# Estimates from a network trained on simulations for known or invented materials (not calculations)

Calculations on a La-site vacancy in LaAcO2Te (space group Cmcm) with ML-HSE06 (remark: further charges may be stable) yield a (1+/0) donor level above the valence band of 0.18 eV.
With ML-DD-RSH-CAM, we obtain for a S-site vacancy in Ca2ZnS3 (space group Pnma) (remark: further charges may be stable) a (1+/0) donor level above the valence band of 2.34 eV.
With ML-HSE06, we obtain for a Se-site vacancy in lanthanum diselenide (space group P2_1/m) (remark: further charges may be stable) a (1+/0) donor level above the valence band of 0.16 eV.
Calculations on a Si substitutional on B in K3BAs2 (space group C2/c) with ML-HSE06 (remark: further charges may be stable) yield a (1+/0) donor level above the valence band of 0.51 eV.
With ML-HSE06, we obtain for a Ho substitutional on Ca in calcium orthogermanate (space group Pnma) (remark: further charges may be stable; 4f levels left out) a (1+/0) donor level above the valence band of 5.01 eV.
Calculations on a S-site vacancy in CoIr2SeS3 (space group R-3m) with ML-DD-RSH-CAM (remark: further charges may be stable) yield a (1+/0) donor level above the valence band of 0.34 eV.
Calculations on C on O's site in Ba4Sn4O9 (space group Imm2) with ML-HSE06 (remark: further charges may be stable) yield a (1+/0) donor level above the valence band of 0.67 eV.
Calculations on Ga on Zn's site in LiCuZnSiS4 (space group I-4) with ML-HSE06 (remark: further charges may be stable) yield a (1+/0) donor level above the valence band of 2.47 eV.
With ML-DD-RSH-CAM, we obtain for Ca on Ga's site in CaGaF5 (space group C2/c) (remark: further charges may be stable) a (1+/0) donor level above the valence band of 2.47 eV.
With ML-r2SCAN with HSE06 band edges, we obtain for N vacancy in C30H18N4 (space group P-1) (remark: further charges may be stable) a (1+/0) donor level above the valence band of 0.06 eV.
With ML-HSE06, we obtain for an In substitutional on Cd in AgCoCdSiTe4 (space group I-4) (remark: further charges may be stable) a (1+/0) donor level above the valence band of 0.95 eV.
With ML-DD-RSH-CAM, we obtain for an In substitutional on Cd in stannite Cu2CdGeTe4 (remark: further charges may be stable) a (1+/0) donor level above the valence band of 0.81 eV.
Calculations on a Sc substitutional on Mg in ordered Mg0.75Cd0.25S (space group P-43m) with ML-HSE06 (remark: further charges may be stable) yield a (1+/0) donor level above the valence band of 3.46 eV.
Calculations on a Te-on-Mg antisite in ordered Mg0.25Zn0.75Te (space group Pmn2_1) with ML-r2SCAN+rVV10 with HSE06 band edges (remark: further charges may be stable) yield a (1+/0) donor level above the valence band of 0.49 eV.
Calculations on an As substitutional on Ge in chalcopyrite BeGeN2 with ML-HSE06 (remark: further charges may be stable) yield a (1+/0) donor level above the valence band of 3.75 eV.
Calculations on a Sn substitutional on In in magnesium indium sulfide (space group Fd-3m) with ML-DD-RSH-CAM (remark: further charges may be stable) yield a (1+/0) donor level above the valence band of 2.45 eV.
Calculations on interstitial Rb in rubidium carbonate (space group C2/c) with ML-r2SCAN with HSE06 band edges (remark: further charges may be stable) yield a (1+/0) donor level above the valence band of 4.73 eV.
Calculations on an O-site vacancy in Ca4Si2O7F2 (space group P2_1/c) with ML-HSE06 (remark: further charges may be stable) yield a (1+/0) donor level above the valence band of 3.35 eV.
Calculations on V on O's site in Tm2BeO4 (space group Pnma) with ML-r2SCAN with HSE06 band edges (remark: further charges may be stable; 4f levels left out) yield a (1+/0) donor level above the valence band of 3.68 eV.
Calculations on Sb on H's site in C2H5NO (space group R3c) with ML-r2SCAN with HSE06 band edges (remark: further charges may be stable) yield a (1+/0) donor level above the valence band of 1.97 eV.
With ML-HSE06, we obtain for F on O's site in Ba4Sn3O10 (space group I4/mmm) (remark: further charges may be stable) a (1+/0) donor level above the valence band of 3.12 eV.
Calculations on a S-site vacancy in GdYS3 (space group Cm) with ML-DD-RSH-CAM (remark: further charges may be stable) yield a (1+/0) donor level above the valence band of 2.35 eV.
With ML-r2SCAN with HSE06 band edges, we obtain for a C substitutional on Sb in AgCu2SbS4 (space group I-42m) (remark: further charges may be stable) a (1+/0) donor level above the valence band of 0.20 eV.
Calculations on N on In's site in YIn4N5 (space group P63mc) with ML-HSE06 (remark: further charges may be stable) yield a (1+/0) donor level above the valence band of 0.97 eV.